Formula & Theory & Remark & Static k value \\
\hline
amorphous Hf82Sc13Mn5 oxide & ML-r2SCAN meta-GGA & a learned potential made the glass & 19.3 \\